Values estimated by a neural network (not calculations).

Na3PdH3 [No. 132] | ML-HSE06 | estimated band gap 1.64 eV
Tc2O4Cl5 [No. 1] | ML-HSE06 | estimated band gap 2.09 eV
CuInAsO3I [No. 2] | ML-HSE06 | estimated band gap 2.36 eV
CsYSe2 [No. 140] | ML-HSE06+D3 | estimated band gap 2.92 eV
NdSc2Al3O9 [No. 62] | ML-HSE06 (remark: 4f levels left out) | estimated band gap 6.11 eV
NaSb [No. 19] | ML-HSE06 | estimated band gap 0.91 eV
RbCu2F5 [No. 14] | ML-HSE06 | estimated band gap 4.65 eV
Ta6Nb2Co9Hg3I28 [No. 160] | ML-HSE06 | estimated band gap 1.00 eV